Surrogate-model predictions

According to surrogate HSE06, Si on Ga's site next to W on Ga's site in wurtzite GaN [P63mc] (remark: shallow levels aren't counted) has a transition level above valence band (+4/+3) of 0.71 eV. At the ML-estimated HSE06 level, a Zn–Ca defect pair (Zn_Y–Ca_Y) in cubic O3Y2 [Ia-3] (remark: shallow levels aren't counted) shows a transition level above valence band (+1/0) of 0.72 eV. At the ML-estimated HSE06 level, Se on O's site next to Te on O's site in MgO [Fm-3m] (remark: shallow levels aren't counted) shows a transition level above valence band (+4/+3) of 0.4 eV. According to ML-predicted HSE06, a Mo–Mo defect pair (Mo_Ga–Mo_Ga) in β-Ga2O3 [C2/m] (remark: shallow levels aren't counted) has a transition level above valence band (+1/0) of 3.07 eV. At the ML-HSE06 level, Y on W's site next to interstitial S in 2H-WS2 [P63/mmc] (remark: shallow levels aren't counted) shows a transition level above valence band (-1/-2) of 0.72 eV. At the ML-estimated HSE06 level, Br on O's site next to interstitial Cu in monoclinic HfO2 [P21/c] (remark: shallow levels aren't counted) shows a transition level above valence band (+4/+3) of 0.44 eV. According to ML-predicted HSE06, a Ti–As defect pair (Ti_Si–As_C) in 4H-CSi (remark: shallow levels aren't counted) has a transition level above valence band (+1/0) of 2.34 eV. According to ML-estimated HSE06, a Cd–Al defect pair (Cd_In–Al_In) in bixbyite In2O3 (remark: shallow levels aren't counted) has a transition level above valence band (+1/0) of 0.51 eV. At the ML-HSE06 level, As on O's site next to Li on Ti's site in rutile TiO2 [P42/mnm] (remark: shallow levels aren't counted) shows a transition level above valence band (-2/-4) of 2.3 eV. According to ML-predicted HSE06, a Co–vacancy defect pair (Co_i–V_W) in 2H-Se2W (remark: shallow levels aren't counted) has a transition level above valence band (0/-1) of 0.42 eV. At the ML-HSE06 level, a S–K defect pair (S_As–K_Al) in zinc-blende AlAs [F-43m] (remark: shallow levels aren't counted) shows a transition level above valence band (+1/0) of 0.49 eV. According to ML-predicted HSE06, a Si–Mg defect pair (Si_O–Mg_Zn) in GaInO4Zn [P2/m] (compositionally ordered alloy) (remark: shallow levels aren't counted) has a transition level above valence band (+1/0) of 2 eV. At the ML-HSE06 level, a C–Si defect pair (C_i–Si_C) in C [Fd-3m] (remark: shallow levels aren't counted) shows a transition level above valence band (0/-1) of 3.33 eV. At the ML-estimated HSE06 level, an As–As defect pair (As_N–As_N) in wurtzite AlN (remark: shallow levels aren't counted) shows a transition level above valence band (+2/+1) of 1.8 eV. At the estimated HSE06 level, interstitial vanadium complexed with substitutional N in c-Si (remark: shallow levels aren't counted) shows a transition level above valence band (+1/0) of 0.54 eV. At the ML-predicted HSE06 level, a N–Cu defect pair (N_i–Cu_i) in A-La2O3 (remark: shallow levels aren't counted) shows a transition level above valence band (+3/+2) of 1.8 eV.